This document contains no calculations or measurements, only machine-learned estimates of what each named method would give. Some random noise has been added.

For a pair of adjacent defects in Y2O3 comprising one Co atom in an interstitial position and Si on the Y sublattice, the pair dissociation energy (energy needed to split the neutral pair into isolated neutral defects) expected from ML-HSE06 is about 2.0 eV.
The pair binding energy (neutral charge states, negative if unbound) for a complex of the B_i defect and the Ni interstitial at nearest-neighbour separation in θ-Al2O3, according to ML-HSE06, is 1.66 eV.
Entry for a single Si atom replacing As as a nearest neighbour of Sb at a site normally held by As in In0.5Ga0.5As, with In and Ga in alternate (001) planes (the real alloy is mostly random): ML-HSE06 complex binding energy (sum of the two neutral formation energies minus that of the neutral pair) = 0.16 eV.
We consider Au at an interstitial site paired with Cd substituting for In at nearest-neighbour distance in InGaAs2, for which the ML-HSE06 pair stabilization energy (energy saved by combining two neutral defects into a neutral complex) is 0.7 eV.
What does ML-HSE06 give for the pair stabilization energy (energy saved by combining two neutral defects into a neutral complex) of the first-neighbour pair formed by an extra Cr atom between lattice sites and Br occupying one O site in Hf0.5Zr0.5O2 in hafnia's polar orthorhombic form, with Hf and Zr in alternate (001) planes? -0.2 eV.
If ML-HSE06 is used for Cr at a site normally held by Ga immediately neighbouring a vacancy on the As sublattice in InGaAs2, the resulting pair binding energy (energy of the isolated neutral defects minus that of the neutral pair) is -0.4 eV.
When one Ti atom in place of a host Sn atom in the first coordination shell of one Al atom in an interstitial position in litharge-type SnO is treated with ML-HSE06, the pair binding energy (neutral charge states, negative if unbound) is 0.25 eV.
Density functional theory with ML-HSE06 puts the defect-pair binding energy for the Cr interstitial adjacent to one Mg atom in place of a host W atom in bulk 2H-WSe2 (remark: all defects neutral) at 1.99 eV.
